Neural-network predictions (not first-principles results):

ML-HSE predicts that the (01-12) surface of SrAg2S2 (space group P-3m1) (from the bulk band edges) has an ionization potential (IP) of 5.24 eV.

ML-r²SCAN predicts that monoclinic ordered LiTe0.5S1.5(210) surface (space group P21/c) (from the bulk band edges) has an ionization potential (IP) of 5.57 eV.